crystal & symmetry & case & functional & result \\
\hline
Ni$_{2}$Al$_{2}$Si & P$\bar{3}$m1 & - & ML-DFT-r2SCAN & CIE 1976 lightness 73.8 \\
yttrium tantalate & I4$_{1}$/a & (112) surface plane & ML-DFT-r2SCAN & energy of filled surface states above the top of the valence band 0.420 eV \\